Estimates, from a fitted model

# ML-estimated static relative permittivity; ML-estimated thermal conductivity [W m⁻¹ K⁻¹]; ML-estimated enthalpy of formation [eV/atom]; ML-estimated fundamental band gap [eV]
Ca₂MnSi₂O₇ | 10, 2.3, -3.16, 4.98
RbCuF3 | 7.0, 2.0, -2.39, 3.24
Sr₄GdB₃O₁₀ | 11, 1.5, -3.25, 5.82
RbDy₂NbTe₂O₈ | 16, 1.0, -2.56, 2.87
La₃Fe₅O₁₂ | 21, 4.3, -2.56, 2.02
KSr₂Ta₃O₁₀ | 43, 2.1, -3.16, 3.79
LiErP₄O₁₂ (lithium erbium tetraphosphate) | 6.4, 2.2, -2.78, 7.96
Sr2LaNbO6 | 33, 1.7, -3.34, 3.99
Cs2Zn2W3O12 | 8, 1.4, -2.20, 4.15
Sr5Ta1.97Nb2.03O15 | 35, 1.5, -3.28, 4.06
SrAg₅SbTeS₄ | 16, 0.21, -0.53, 1.33
S₉O₂₆ | 5.1, 2.8, -1.21, 7.46
orthorhombic H₈Te₂Al₂O₅ (Pnma) | 5.6, 2.4, -1.32, 3.57
Ba2TlF5 | 12, 1.2, -3.49, 5.86
F₆Na₂Re | 6.4, 1.6, -2.65, 3.18
CsKW3O10 | 26, 1.8, -2.29, 3.43
Ca3P3ClSe10 | 11, 0.9, -0.99, 2.41
Ge₂H₆O | 4.9, 3.9, -0.22, 5.69
Zr₃SnO₈ | 22, 5.1, -3.34, 5.00
La₂TiGeO₇ | 25, 1.8, -3.27, 3.54
Br₀.₈O₀.₂ | 5.3, 1.0, -0.12, 2.03
GdGeTaO6 | 22, 3.5, -3.00, 4.64
SrNdGaO₄ | 19, 2.8, -3.12, 4.80
Gd₂Sc₆Ti₅O₂₂ | 33, 2.4, -3.67, 3.77
BaCaSc₄O₈ | 20, 2.9, -3.73, 5.42
Sr₅Ta₃.₄₁Nb₀.₅₉O₁₅ | 34, 1.5, -3.30, 4.24
Na₀.₅Tl₀.₅F | 18, 1.0, -2.27, 4.58
CoMoSeO6 | 11, 2.1, -1.44, 2.81
NaZnVO4 | 8, 2.3, -2.24, 3.05
Tb₀.₀₂In₁.₉₈O₃ | 11, 10, -1.93, 3.35
Cu₃CrO₆ | 9, 2.8, -1.13, 1.51
Er₀.₉₉MnZn₀.₀₁O₃ | 17, 3.1, -3.04, 1.33